Estimated by a model fitted to DFT

crystal; method; remark; work of separation [J/m²]
L12 ScRh3 (110) on a cubic MgAl2O4 (110) substrate; surrogate r²SCAN+rVV10; this method failed a lab check: work of separation; 1.8